Estimated by a model fitted to DFT

{"compound": "orthorhombic Ti3B4(001)/WC-type ZrTe(11-20) stack", "method": "surrogate r²SCAN+rVV10", "work per unit area to separate the interface into two free surfaces [J/m^2]": 2}
{"compound": "Fm-3m MgO(100) on Fm-3m KCl(100)", "method": "surrogate r²SCAN+rVV10", "work per unit area to separate the interface into two free surfaces [J/m^2]": 0.3}
{"compound": "Nb(110) on OsB2(210) (ruthenium diboride structure)", "method": "surrogate r²SCAN+rVV10", "remark": "this method has passed no lab check, and failed one on pairs that react", "reversible work per unit area to separate the interface into two free surfaces [J/m^2]": 4.6}
{"compound": "P63/mmc Ti2AlC(0001) on P6/mmm SrAg5(0001)", "method": "surrogate r²SCAN+rVV10", "work per unit area to separate the interface into two free surfaces [J/m^2]": 3}
{"compound": "rutile-type RuO2(100)/rhombohedral perovskite PrAlO3(11-20) stack", "method": "surrogate r²SCAN+rVV10", "remark": "this method failed a lab check: work of separation", "work per unit area to separate the interface into two free surfaces [J/m^2]": 2.8}
{"compound": "hexagonal WN(10-12)/rhombohedral Zr3O(0001) stack", "method": "surrogate r²SCAN+rVV10", "work per unit area to separate the interface into two free surfaces [J/m^2]": 4.5}
{"compound": "cubic TaC(100)/NaCl-type InTe(110) stack", "method": "surrogate r²SCAN+rVV10", "work per unit area to separate the interface into two free surfaces [J/m^2]": 1.1}
{"compound": "hexagonal Ta3AlC2(0001)/cubic K2Pt(111) stack", "method": "surrogate r²SCAN+rVV10", "remark": "this method failed a lab check: work of separation", "work per unit area to separate the interface into two free surfaces [J/m^2]": 2}
{"compound": "cubic Laves phase LuIr2(100)/t-HfO2(100) stack", "method": "surrogate r²SCAN+rVV10", "remark": "this method failed a lab check: work of separation", "work per unit area to separate the interface into two free surfaces [J/m^2]": 2.4}
{"compound": "orthorhombic PdGe(011)/rhombohedral RbSmS2(0001) stack", "method": "surrogate r²SCAN+rVV10", "remark": "this method failed a lab check: work of separation", "work per unit area to separate the interface into two free surfaces [J/m^2]": 0.3}
{"compound": "Fm-3m Cu(111) on Pnma Pd3B(001)", "method": "surrogate r²SCAN+rVV10", "work per unit area to separate the interface into two free surfaces [J/m^2]": 3.2}
{"compound": "hexagonal Ta2AlC(0001)/cubic ZrIr3(100) stack", "method": "surrogate r²SCAN+rVV10", "work per unit area to separate the interface into two free surfaces [J/m^2]": 7.1}
{"compound": "hexagonal Nb3Se4(10-10)/tetragonal AgAlS2(101) stack", "method": "surrogate r²SCAN+rVV10", "remark": "this method failed a lab check: work of separation", "work per unit area to separate the interface into two free surfaces [J/m^2]": 0.9}
{"compound": "cubic PrB6(111)/face-centered cubic Pt(111) stack", "method": "surrogate r²SCAN+rVV10", "work per unit area to separate the interface into two free surfaces [J/m^2]": 3.3}
{"compound": "hexagonal Ru(0001)/L12-ordered CuAu3(100) stack", "method": "surrogate r²SCAN+rVV10", "work per unit area to separate the interface into two free surfaces [J/m^2]": 3.6}
{"compound": "monoclinic TaAs2(20-1)/perovskite Ti3AlN(110) stack", "method": "surrogate r²SCAN+rVV10", "work per unit area to separate the interface into two free surfaces [J/m^2]": 3.6}
{"compound": "face-centered cubic Rh(111)/1:2 ordered perovskite Ba3MgNb2O9(01-11) stack", "method": "surrogate r²SCAN+rVV10", "remark": "this method failed a lab check: work of separation", "work per unit area to separate the interface into two free surfaces [J/m^2]": 1.6}
{"compound": "Sr(111)/rock salt-structured MgO(110) stack", "method": "surrogate r²SCAN+rVV10", "remark": "this method failed a lab check: a work of adhesion's change between two substrates", "reversible work per unit area to separate the interface into two free surfaces [J/m^2]": 1.5}
{"compound": "C2/m TiO(001) on Fm-3m LaSb(100)", "method": "surrogate r²SCAN+rVV10", "work per unit area to separate the interface into two free surfaces [J/m^2]": 1.5}
{"compound": "rhombohedral perovskite LaCuO3(01-12)/stannite-type Ag2ZnSnS4(001) stack", "method": "surrogate r²SCAN+rVV10", "remark": "this method failed a lab check: work of separation", "work per unit area to separate the interface into two free surfaces [J/m^2]": 1}
{"compound": "CuZn(110)/HfO2(100) (polar orthorhombic hafnia type) stack", "method": "surrogate r²SCAN+rVV10", "remark": "this method failed a lab check: a work of adhesion's change between two substrates", "reversible work per unit area to separate the interface into two free surfaces [J/m^2]": 1}
{"compound": "hexagonal Hf5Ge3(10-10)/rhombohedral perovskite PrAlO3(01-12) stack", "method": "surrogate r²SCAN+rVV10", "remark": "this method failed a lab check: work of separation", "work per unit area to separate the interface into two free surfaces [J/m^2]": 1.9}
{"compound": "cubic Mo3Ga(110)/face-centered cubic Au(111) stack", "method": "surrogate r²SCAN+rVV10", "work per unit area to separate the interface into two free surfaces [J/m^2]": 3.7}
{"compound": "tetragonal RbN3(100)/tetragonal Cu2HgSiTe4(103) stack", "method": "surrogate r²SCAN+rVV10", "work per unit area to separate the interface into two free surfaces [J/m^2]": 0.4}
{"compound": "Fddd Ag2SeO4(011) on Pnma LaInO3(100)", "method": "surrogate r²SCAN+rVV10", "work per unit area to separate the interface into two free surfaces [J/m^2]": 1.3}
{"compound": "tetragonal CuAu(110)/CsCl-type TbMg(110) stack", "method": "surrogate r²SCAN+rVV10", "work per unit area to separate the interface into two free surfaces [J/m^2]": 2.9}
{"compound": "tetragonal AgInS2(110)/PuBr3-type DyCl3(010) stack", "method": "surrogate r²SCAN+rVV10", "work per unit area to separate the interface into two free surfaces [J/m^2]": 0.2}
{"compound": "cubic GeTe(111)/rhombohedral TlBiS2(0001) stack", "method": "surrogate r²SCAN+rVV10", "work per unit area to separate the interface into two free surfaces [J/m^2]": 0.5}
{"compound": "P6/mmm SrPd5(0001) on Im-3m Ta(110)", "method": "surrogate r²SCAN+rVV10", "work per unit area to separate the interface into two free surfaces [J/m^2]": 5.2}
{"compound": "hexagonal perovskite Ba5Nb4O15(0001)/foordite SnNb2O6(100) stack", "method": "surrogate r²SCAN+rVV10", "work per unit area to separate the interface into two free surfaces [J/m^2]": 0.7}
{"compound": "tetragonal MoO2(001)/cubic Sc2O3(100) stack", "method": "surrogate r²SCAN+rVV10", "remark": "this method failed a lab check: work of separation", "work per unit area to separate the interface into two free surfaces [J/m^2]": 1.9}
{"compound": "hexagonal Zr(0001)/cubic Ca(111) stack", "method": "surrogate r²SCAN+rVV10", "work per unit area to separate the interface into two free surfaces [J/m^2]": 1.9}